Output of a DFT surrogate for possibly hypothetical materials (not calculations).

ML-r²SCAN+rVV10 with HSE06 band edges run on Fm-3m NaCl(100) on R-3c AlF3(01-12) finished: VBO (film − the substrate) = 4.63 eV
ML-r²SCAN+rVV10 with HSE06 band edges run on ThOTe(001) [P4/nmm] on CaTe(100) [Fm-3m] finished: VBO (film − the substrate) = -0.63 eV
ML-r²SCAN+rVV10 with HSE06 band edges run on CaI2(0001) [P-3m1] on ZnGa2O4(110) [Fd-3m] finished: VBO (film − the substrate) = 1.39 eV
ML-r²SCAN+rVV10 with HSE06 band edges run on Dy2O2Te(102) [I4/mmm] on Mg2Ge(110) [Fm-3m] (remark: 4f levels left out) finished: VBO (film − the substrate) = -1.27 eV
ML-r²SCAN+rVV10 with HSE06 band edges run on InBr(110) [Cmcm] on LaScO3(100) [Pnma] finished: VBO (film − the substrate) = 2.69 eV
ML-r²SCAN+rVV10 with HSE06 band edges run on P4/nmm SrTiN2(001) on P-43m Fe3VSe4(100) finished: VBO (film − the substrate) = 0.64 eV
ML-r²SCAN+rVV10 with HSE06 band edges run on CaTiO3(100) [Pnma] on PbTi3O7(001) [P21/m] finished: VBO (film − the substrate) = -1.13 eV
ML-r²SCAN+rVV10 with HSE06 band edges run on NaInSe2(10-14) [R-3m] on BiO2(100) [C2/c] finished: VBO (film − the substrate) = 1.27 eV
ML-r²SCAN+rVV10 with HSE06 band edges run on BaO2(001) [I4/mmm] on GeSe(100) [Pnma] finished: VBO (film − the substrate) = -0.91 eV
ML-r²SCAN+rVV10 with HSE06 band edges run on I41/amd ZrSiO4(110) on Pnma CsPbBr3(010) finished: VBO (film − the substrate) = -3.17 eV
ML-r²SCAN+rVV10 with HSE06 band edges run on KBr(100) [Fm-3m] on InF3(11-20) [R-3c] finished: VBO (film − the substrate) = 3.65 eV
ML-r²SCAN+rVV10 with HSE06 band edges run on RbLuO2(0001) [R-3m] on Ho2O2Se(01-11) [P-3m1] (remark: 4f levels left out) finished: VBO (film − the substrate) = 2.22 eV
ML-r²SCAN+rVV10 with HSE06 band edges run on Cmcm La3TaO7(100) on Pm-3m BaSnO3(100) finished: VBO (film − the substrate) = 0.43 eV
ML-r²SCAN+rVV10 with HSE06 band edges run on I4/mcm TlInSe2(211) on P-3m1 CaMg2Sb2(0001) finished: VBO (film − the substrate) = -0.81 eV
ML-r²SCAN+rVV10 with HSE06 band edges run on P42/mnm GeO2(100) on I-42m Cu2CdSnTe4(001) finished: VBO (film − the substrate) = -3.71 eV
ML-r²SCAN+rVV10 with HSE06 band edges run on P-3m1 MgCl2(0001) on Fd-3m Si(100), fit 3 finished: VBO (film − the substrate) = -3.93 eV
ML-r²SCAN+rVV10 with HSE06 band edges run on GaS(0001) [P63/mmc] on BiPO4(10-10) [P3121] finished: VBO (film − the substrate) = 2.61 eV
ML-r²SCAN+rVV10 with HSE06 band edges run on AuBr(001) [P42/ncm] on SrF2(110) [Fm-3m] finished: VBO (film − the substrate) = 3.09 eV
ML-r²SCAN+rVV10 with HSE06 band edges run on Zn2SnO4(100) [Imma] [spinel (110)] on Al2O3(01-12) [R-3c] finished: VBO (film − the substrate) = 1.02 eV
ML-r²SCAN+rVV10 with HSE06 band edges run on MgF2(100) [P42/mnm] on MgF2(110) [P42/mnm], lattice match 2 finished: VBO (film − the substrate) = -0.32 eV
ML-r²SCAN+rVV10 with HSE06 band edges run on I4/m CsAgO(110) on I-42d CuAlS2(101), fit 2 finished: VBO (film − the substrate) = 0.36 eV
ML-r²SCAN+rVV10 with HSE06 band edges run on P213 RuSi(110) on I-42d CuGaS2(110) finished: VBO (film − the substrate) = 0.84 eV
ML-r²SCAN+rVV10 with HSE06 band edges run on RbF(100) [Fm-3m] on Y2MoO6(100) [C2/c] finished: VBO (film − the substrate) = -2.93 eV
ML-r²SCAN+rVV10 with HSE06 band edges run on CdS(0001)B [P63mc] on Na2O(111) [Fm-3m] finished: VBO (film − the substrate) = -0.30 eV